{"compound": "K7NaAl24Sb16O16", "space_group": "P-4m2", "system": "at 300 K", "method": "ML-r²SCAN+rVV10", "CV per unit volume [MJ/(m³ K)]": 1.6}
{"compound": "Nd4N2O3", "space_group": "C2/m", "method": "ML-hybrid DFT (HSE06)", "remark": "4f levels left out", "predicted lowest direct bandgap [eV]": 2.4}
{"compound": "Ni₂ZnAs₂", "space_group": "I4/mmm", "method": "ML-r²SCAN+rVV10", "wavelength of the dip in R(λ) [nm]": 462}
{"compound": "ScTaC2", "space_group": "R-3m", "method": "ML-DFT (r2SCAN)", "bulk modulus (K) [GPa]": 246}
{"compound": "a-Hf₃₇.₆O₃₆.₈N₂₅.₆", "method": "ML-r²SCAN+rVV10", "remark": "a learned potential made the glass", "average cation coordination number": 6.0}
{"compound": "LiSrSb₃Si₂O₁₃", "space_group": "P3̄1m", "method": "ML-rev-vdW-DF2", "cell volume per atom [A^3/atom]": 12}
{"compound": "Sr₂Cu(VO₄)₂", "space_group": "C2/m", "method": "ML-DFT (r2SCAN)", "fractional change in magnetic moment per fractional change in volume": 0.1}
{"compound": "Na₂B₂S₇", "space_group": "C2/c", "method": "ML-DFT (r2SCAN)", "maximum IR mode intensity [km/mol]": 553}
{"compound": "Ca₃At₄H₂", "space_group": "I4̄", "method": "ML-r²SCAN shifted to the HSE06 gap with spin–orbit coupling", "Abbe number Vd": 12}
{"compound": "cubic SrMg(111) on a hexagonal SrAgP(0001) substrate", "method": "ML-r²SCAN+rVV10", "shortest interatomic distance across the interface [Å]": 2.7}
{"compound": "Cu₂Ge₃O₈", "space_group": "C2/m", "method": "ML-r²SCAN+U", "ΘCW [K]": -17}
{"compound": "Cs₂CrAs₂S₇", "space_group": "C2", "method": "ML-r²SCAN+rVV10", "hole DOS mass mdh [m_e]": 7}
{"compound": "CaSc₂S₄", "space_group": "P4̄c2", "method": "ML-DFT (r2SCAN)", "electron polaron binding energy [meV]": 63}
{"compound": "NaAc₃ScI₁₃", "space_group": "P1", "method": "ML-r²SCAN+rVV10 shifted to the HSE06 gap", "E_onset (direct absorption, α = 10/μm) [eV]": 3.7}
{"compound": "Cs₂Sn(NH₂)₆", "space_group": "R3̄", "method": "ML-r²SCAN shifted to the HSE06 gap", "n⊥c (λ = 589 nm)": 1.7}
{"compound": "SrIrMg₂", "space_group": "Cmcm", "method": "ML-DFT (r2SCAN)", "imaginary dielectric function ε2 (interband only) at 0.5 eV": 50}